Estimated by a model fitted to DFT

wurtzite GaN (P63mc), Mn interstitial paired with the Mn-on-Ga substitution at nearest-neighbour distance; ML-HSE06; binding energy (positive if they attract) (Mn_Ga(-1) + Mn_i(0) → Mn_Ga–Mn_i(-1)): 0.98 eV